Estimated by a model fitted to DFT

Crystal, Functional, Remark, Result
film of orthorhombic TiGe2 (111) on orthorhombic ScAlN2 (010) [wurtzite (10-10)], ML-predicted r2SCAN+rVV10, this method failed a lab check: work of separation, work per unit area to separate the interface into two free surfaces 1.88 J/m2
film of tetragonal CuMnAs (100) on monoclinic Ba2ZnO3 (010), ML-predicted r2SCAN+rVV10, this method failed a lab check: work of separation, work per unit area to separate the interface into two free surfaces 0.7 J/m2
CuZn (110)/FeB-type ZrSi (210), ML-predicted r2SCAN+rVV10, "this method has passed no lab check, and failed one on pairs that react", reversible work per unit area to separate the interface into two free surfaces 2.64 J/m2
film of tetragonal CuAl2 (101) on bcc Na (110), ML-predicted r2SCAN+rVV10, -, work per unit area to separate the interface into two free surfaces 1.2 J/m2
film of Pu2C3-type Y2C3 (110) on orthorhombic antiperovskite Sr3SiO (100), ML-predicted r2SCAN+rVV10, this method failed a lab check: work of separation, work per unit area to separate the interface into two free surfaces 1.59 J/m2
film of TaN (11-20) (P-6m2) on C15 ScNi2 (110), ML-predicted r2SCAN+rVV10, -, work per unit area to separate the interface into two free surfaces 4.17 J/m2
Fd-3m YRh2(100) on P21/m HfSe3(101), ML-predicted r2SCAN+rVV10, this method failed a lab check: work of separation, work per unit area to separate the interface into two free surfaces 2.81 J/m2
film of cubic NdB6 (111) on orthorhombic Ca2Ge (100), ML-predicted r2SCAN+rVV10, this method failed a lab check: work of separation, work per unit area to separate the interface into two free surfaces 0.97 J/m2